At the ML-r²SCAN and HSE06 level, Gd3Y13O24 [C2, monoclinic] shows an elastic modulus c11 of 230 GPa.
At the ML-r²SCAN+rVV10 level, Rb2Sb2S6 [P31m] shows an elastic modulus c11 of 66 GPa.
According to ML-r2SCAN, Co3Sn6Au4F26 [P-3, trigonal] has an elastic modulus c11 of 61 GPa.
At the ML-r2SCAN level, Ba2ErCu4Pd8 [Cmmm, orthorhombic] shows an elastic modulus c11 of 157 GPa.
At the ML-r²SCAN+rVV10 level, LaSeCl [Pnma] shows an elastic modulus c11 of 104 GPa.
At the ML-r2SCAN level, CaAg2(CO3)2 [P-1] shows an elastic modulus c11 of 125 GPa.
At the ML-r2SCAN level, YEr9Sc2Se12S6 [P21/c, monoclinic] shows an elastic modulus c11 of 114 GPa.
According to ML-r²SCAN+rVV10, Mn6RhN2 [C2/m] has an elastic modulus c11 of 248 GPa.
At the ML-r2SCAN level, Au2GaBi2 [C2/m] shows an elastic modulus c11 of 91 GPa.
At the ML-r2SCAN level, Sc2Pt5InB2 [P4/mbm, tetragonal] shows an elastic modulus c11 of 267 GPa.
According to ML-r2SCAN, ZnPd2P2 [I4/mmm, tetragonal] has an elastic modulus c11 of 180 GPa.
At the ML-r2SCAN level, La3Ru2Ga4 [C2/m, monoclinic] shows an elastic modulus c11 of 107 GPa.
According to ML-r2SCAN, TiNiCoPt [Pmmm, orthorhombic] has an elastic modulus c11 of 329 GPa.
According to ML-r2SCAN, YNiAg2 [P4/mmm, tetragonal] has an elastic modulus c11 of 126 GPa.
At the ML-r2SCAN level, Sr2Si2Te3As2O12 [P4, tetragonal] shows an elastic modulus c11 of 93 GPa.
According to ML-r2SCAN, Ba2RhPtGa6 [R-3m, rhombohedral] has an elastic modulus c11 of 125 GPa.